ML-r2SCAN predicts that CaWO4 (calcium tungsten oxide) in #180 has a r2SCAN-calculated ε_inf of 3.25.
ML-r²SCAN+rVV10 predicts that Pr2ZrSe5 (praseodymium zirconium selenide) in #62 (evaluated at temperature T = 300 K) has a lattice thermal conductivity κl in the absence of isotopic disorder of 1.96 W/(m·K).
ML-r²SCAN+rVV10 predicts that P63/mmc RhTe(10-10) on top of Pna21 CdP2(100) (remark: this method failed a lab check) has a work of separation of 0.72 J m-2.
ML-HSE06 + spin-orbit coupling predicts that CdS/Al0.75Ga0.25As0.625Sb0.375 on InP(001) (remark: this method failed a lab check) has a ΔEv (first layer relative to the second layer) of -1.52 eV.
ML-r²SCAN+rVV10 predicts that Fm-3m K2Se(110) on top of Pnma CaZrO3(100) (remark: this method failed a lab check) has a work of separation of 0.76 J m-2.
ML-r²SCAN with HSE06 band edges predicts that a substitutional In impurity at the Zn site (In_Zn) in CdZn3S4 (cadmium zinc sulfide) in #215 (remark: further charges may be stable) has an ε(+/0) − Ev of 2.88 eV.
ML-r²SCAN+rVV10 with HSE06 band edges gives Ni(111) on a SiC(10−10) (4H structure) substrate a barrier height ΦBn of 1.76 eV.
ML-r2SCAN gives Ca2V2Zn8Ir3 in P4/mmm a shear modulus of elasticity of 46.8 GPa.
ML-r2SCAN predicts that BaSr3S4 (barium strontium sulfide) in #113 has an electron band mass of 0.47 m0.
ML-r²SCAN+rVV10 gives amorphous Si80Zr14B6 oxide (remark: a learned potential made the glass) a formation energy per atom of -3.02 eV/atom.
ML-BEEF-vdW predicts that YRh12B6 (yttrium rhodium boride) in #166 has an estimated energy gap of 0.00 eV.
ML-r2SCAN gives BAs(001) contacted by VB a specific interface energy γi of 2.42 J m-2.
ML-r2SCAN predicts that Ba3 Mo1 O18 Rb6 Sc6 in #3 has an average linear thermal expansivity at T = 300 K of 12.1 ppm/°C.
ML-HSEsol predicts that O4 S1 Sn1 in #62 has an estimated energy gap of 5.35 eV.
ML-r²SCAN with HSE06's shift gives amorphous Hf90Al10 oxynitride with 70% N (remark: a learned potential made the glass; this method failed a lab check) an estimated Tauc gap of 2.99 eV.
ML-r2SCAN gives ScV3O9 in C2/c an ε(0) of 10.7.
ML-HSE06 gives a substitutional F impurity at the Se site (F_Se) in InSe (indium selenide) in #160 (remark: further charges may be stable) an ε(+/0) − Ev of 0.92 eV.
ML-r2SCAN gives B4 Lu3 Nd1 O12 in #15 an electron band mass of 1.65 m0.
ML-HSE06 gives a substitutional Co impurity at the Sb site (Co_Sb) in In2AlSb3 (indium aluminum antimonide) in #44 (remark: further charges may be stable) an ε(+/0) − Ev of 0.01 eV.
ML-r2SCAN predicts that the (001) surface plane of Ni2Sn3O8 (nickel tin oxide) in #12 has a γ_surf of 0.87 J m-2.
ML-r²SCAN0 gives DyNbO4 (dysprosium niobium oxide) in #13 an ε(0) of 16.1.
ML-r2SCAN predicts that Ni5 Sb1 Te2 in #139 has a bulk elastic modulus of 35.3 GPa.
ML-r²SCAN with HSE06 band edges gives 4H-SiC(000-1) contacted by Ni2Ga3 (remark: this method failed a lab check) a barrier height ΦBn of 1.49 eV.
ML-r²SCAN+rVV10 gives TaH16C6Br3N2Cl2 in #11 an electron band mass of 14.9 m0.
ML-r²SCAN+rVV10 gives P6/mmm LaGa2(0001) on Pnma CaSnO3(100) (remark: this method failed a lab check) a work of separation of 3.10 J m-2.
ML-r2SCAN gives TlNiMnSe3 (thallium nickel manganese selenide) in #11 a bulk elastic modulus of 28.6 GPa.
ML-PBEsol+U predicts that ZrSn2O4 (zirconium tin oxide) in #227 (remark: without LO-TO splitting) has a highest optical phonon frequency at Γ of 666 1/cm.
ML-r²SCAN+rVV10 predicts that amorphous Ta57Si15Zr14Bi14 oxide (remark: a learned potential made the glass) has a Young's modulus of 84 GPa.
ML-r²SCAN+rVV10 gives Ca2Mg2CuP3 (calcium magnesium copper phosphide) in #194 an estimated energy gap of 0.71 eV.
ML-r²SCAN with HSE06 band edges predicts that a Mg-on-Ga antisite defect (Mg_Ga) in Ag3 Ga3 Mg8 S12 Te2 in #15 (remark: further charges may be stable) has an ε(0/-) − Ev of 0.52 eV.
ML-r²SCAN+rVV10 predicts that Cr(110) on a MgF2(100) (rutile structure) substrate (remark: this method failed a lab check) has a work of separation of 0.69 J m-2.
ML-r²SCAN+rVV10 gives amorphous Y0.82Ca0.18O0.84N0.38 (remark: a learned potential made the glass) a volumetric mass density of 4.67 g cm⁻³.